Surrogate-model predictions

ML-predicted r2SCAN+rVV10 run on P63/mmc Sr(0001) on Fm-3m Al(100) finished: work of separation per unit area = 1.5 J m-2
ML-predicted r2SCAN+rVV10 run on film of CrB-type NiB(111) on hexagonal Ti2GaC(0001) finished: work of separation per unit area = 5 J m-2
ML-predicted r2SCAN+rVV10 run on film of cubic PdCu3(100) on tetragonal Pb2ZrTiO6(110) [perovskite (100)] (remark: this method failed a lab check: work of separation) finished: work of separation per unit area = 1.5 J m-2
ML-predicted r2SCAN+rVV10 run on film of Au(001) on B-terminated aluminium diboride-structured YB2(0001) (remark: this method has passed no lab check, and failed one on pairs that react) finished: interface separation energy = 3.3 J m-2